At the ML-r2SCAN level, PtZn deposited on a-HfO2 (remark: a learned potential made the glass) shows a W_sep (unrelaxed) of 1.48 J/m2.
At the ML-r2SCAN level, TiSi deposited on a-Al2O3, with 7 O/nm² at the interface (remark: a learned potential made the glass) shows a W_sep (unrelaxed) of 2.50 J/m2.
According to ML-r2SCAN, Re3Ru on amorphous Al2O3 (remark: a learned potential made the glass) has a W_sep (unrelaxed) of 1.93 J/m2.
At the ML-r2SCAN level, Al3Pd deposited on a-ZrO2 (remark: a learned potential made the glass) shows a W_sep (unrelaxed) of 2.01 J/m2.
According to ML-r2SCAN, YFe deposited on a-SiO2 (remark: a learned potential made the glass) has a W_sep (unrelaxed) of 2.43 J/m2.
According to ML-r2SCAN, crystalline Hf3TaN4 deposited on a-HfO2 (remark: a learned potential made the glass) has a W_sep (unrelaxed) of 1.41 J/m2.
At the ML-r2SCAN level, crystalline Ir3W deposited on a-Al2O3, with 2 O/nm² at the interface (remark: a learned potential made the glass) shows a W_sep (unrelaxed) of 1.93 J/m2.
According to ML-r2SCAN, crystalline YW deposited on a-HfO2 (remark: a learned potential made the glass) has a W_sep (unrelaxed) of 3.77 J/m2.